Machine-learning estimates, not calculations

| compound | space group | case | method | remark | result |
|---|---|---|---|---|---|
| cubic yttrium(III) oxide | - | complex formed by arsenic incorporated on the yttrium sublattice and indium incorporated on the yttrium sublattice (As_Y–In_Y) | ML-predicted HSE06 | shallow levels aren't counted | trap depth Ec − Et (−2/−3) 0.37 eV |
| indium gallium zinc oxide | P2/m, No. 10 | complex formed by titanium incorporated on the gallium sublattice and nitrogen at an interstitial site (Ti_Ga–N_i), alloy with ordered site occupancy | estimated HSE06 | shallow levels aren't counted | trap depth Ec − Et (+4/+3) 2.96 eV |
| ferroelectric orthorhombic hafnium dioxide | - | complex formed by lutetium incorporated on the hafnium sublattice and titanium incorporated on the hafnium sublattice (Lu_Hf–Ti_Hf) | ML-estimated HSE06 | shallow levels aren't counted | trap depth Ec − Et (0/−1) 5.38 eV |
| α-Al2O3 | R-3c | Ca on Al's site next to W on Al's site | surrogate HSE06 | shallow levels aren't counted | trap depth Ec − Et (0/−1) 2.48 eV |